# Properties predicted by machine learning for known or invented materials

[ML-r²SCAN] amorphous Ta₂O₅–PbO–GeO₂ (38.9 mol% Ta₂O₅, 52.8 mol% PbO, 8.3 mol% GeO₂) (remark: a learned potential made the glass): static dielectric constant = 20.0
[ML-r2SCAN+rVV10] PtU₂O₈ [C2/m, #12], absolute temperature 300 K: isotopically pure lattice thermal conductivity = 9.4 W/(m K)
[ML-r2SCAN+U] Sr₈TaTiFeSiO₁₆ [P1̄, #2]: bulk modulus = 124 GPa
[ML-r²SCAN] KSi₂O₃N [Pc, #7]: shear modulus = 45.9 GPa